Predictions of a model fitted to DFT for possibly hypothetical materials

crystal	method	conduction offset (film less substrate) [eV]
CaMgC₂O₆(101̄4) [R3̄]/MgB₇(011) [Imma] heterojunction	ML-r²SCAN+rVV10 with HSE06 band edges	1.59
MoS₂(0001) [R3m]/BaTiO₃(100) [Amm2] heterojunction, lattice match 3	ML-r²SCAN+rVV10 with HSE06 band edges	-0.70
BaAu₂O₄(112) [I4₁/a]/CdS(101̄0) [P6₃mc] heterojunction	ML-r²SCAN+rVV10 with HSE06 band edges	0.53
ZnS(110) [F4̄3m]/CuBSe₂(101) [I4̄2d] heterojunction	ML-r²SCAN+rVV10 with HSE06 band edges	-0.44
HfSiO₄(100) [I4₁/amd]/CsF(100) [Fm3̄m] heterojunction	ML-r²SCAN+rVV10 with HSE06 band edges	0.68
CaCd₂As₂(0001) [P3̄m1]/ZrRuSb(110) [F4̄3m] heterojunction	ML-r²SCAN+rVV10 with HSE06 band edges	-0.21
P213 ZrOS(100) on I4/mmm Ca4P2O(001)	ML-r²SCAN+rVV10 with HSE06 band edges	-0.14
HfO₂(101) [P4₂/nmc]/Ge(111) [Fd3̄m] heterojunction	ML-r²SCAN+rVV10 with HSE06 band edges	1.53
CdTe(110) [F4̄3m]/Ca₄As₂O(001) [I4/mmm] heterojunction	ML-r²SCAN+rVV10 with HSE06 band edges	-0.79
I4/mmm Ca4As2O(101) on F-43m AlP(111)B, fit 3	ML-r²SCAN+rVV10 with HSE06 band edges	0.34
LaYO₃(110) [Pnma]/CdS(110) [F4̄3m] heterojunction, lattice match 2	ML-r²SCAN+rVV10 with HSE06 band edges	3.56
P42/mnm MgF2(100) on R-3 CaPtF6(01-12), fit 3	ML-r²SCAN+rVV10 with HSE06 band edges	3.06